Surrogate-model predictions for known or invented materials (not first-principles results).

Compound & Symmetry & Method & ω$_{p}$,min [eV] \\
\hline
La$_{3}$GaP (lanthanum gallium phosphide) & P2$_{1}$/m, No. 11 & ML-r2SCAN meta-GGA & 1.21 \\
Ti$_{5}$GaTe$_{2}$ (titanium gallium telluride) & I4/mcm, No. 140 & ML-r2SCAN meta-GGA & 1.84 \\
Ir-Ga-Al compound IrGa$_{4}$Al & I4/mcm, No. 140 & ML-r2SCAN meta-GGA & 3.33 \\
VMnTe & Pnma & ML-r2SCAN meta-GGA & 0.98 \\